Estimates, from a fitted model

For each compound: ML-estimated enthalpy of formation from the elements [eV atom⁻¹]; ML-estimated average volume per atom [Å³ per atom]
TbSe3 (space group Cmcm): -1.33 24.0
LuCo: -0.27 17.85
K<sub>2</sub>Sr<sub>2</sub>ZnS<sub>4</sub>: -1.77 26.3
GdBi<sub>3</sub>: -0.55 29.5
NaZr<sub>2</sub>CdF<sub>11</sub>: -3.57 14.37
CdP: -0.17 21.5
TiGeO<sub>4</sub>: -2.60 10.06
Dy<sub>2</sub>Pb<sub>2</sub>O<sub>7</sub>: -2.34 13.60
Ta2H15N6F7: -1.20 8.84
La<sub>6</sub>Ge<sub>23</sub> (space group Fm-3m): -0.46 21.3
GeRe: -0.08 14.80
Li<sub>4</sub>Sc<sub>2</sub>FeO<sub>6</sub>: -2.75 9.65
ZrSO5: -2.48 14.35
Zr5Si4: -1.00 18.07
barium nitride: -0.67 27.6
chromium monofluoride: -1.78 13.01
Eu<sub>5</sub>Si<sub>3</sub>: -0.67 28.8
LiTaWO<sub>6</sub>: -2.60 11.35
Cl<sub>2</sub>O<sub>5</sub>: -0.03 15.87
Dy<sub>2</sub>Mg<sub>2</sub>Se<sub>2</sub>O<sub>11</sub>: -2.42 12.46
HfO<sub>6</sub>Ti<sub>2</sub>: -3.44 11.03
RbAg<sub>9</sub>Se<sub>5</sub> (space group R-3c): -0.27 22.5
Sr2HfO4: -3.54 14.94
PrBiS3: -1.35 24.2
Be2SnO4: -2.58 9.38
AgYF<sub>4</sub>: -3.32 13.87
Cs<sub>2</sub>KHoCl<sub>6</sub>: -2.50 34.1
terbium ruthenate: -2.50 11.97
ZnAs<sub>4</sub>O<sub>11</sub>: -1.46 12.44
Er<sub>5</sub>Si<sub>3</sub>: -0.84 23.2
TaFe<sub>6</sub>Sn<sub>6</sub>: -0.06 16.86
HAg: 0.19 11.25